Estimated by a model fitted to DFT

SrMg(110) [Pm3̄m] covered by Li(100) [Im3̄m]; ML-r2SCAN+rVV10; work of separation 0.94 J/m2